# Approximate values from a learned model for known or invented materials (not simulated directly)

According to ML-r2SCAN with HSE06 band edges, NbCo2 on Si(111) (remark: this method failed a lab check) has a φBn of 0.5 eV.

At the ML-r2SCAN+rVV10 level, the Sc(0001)/monolayer HfS₂ junction shows an energy per unit area to separate the interface into unrelaxed slabs of 2.7 J/m^2.

At the ML-r2SCAN level, the ZrO₂/AuBa interface, with 4.5 interfacial O atoms per nm² (remark: a learned potential made the glass; this method failed a lab check) shows a Φm,eff of 3.7 eV.

At the ML-HSE06 level, Sn₃Sc₂Sm₂BaO₁₃ (Pmn2₁) shows an ε(0) of 20.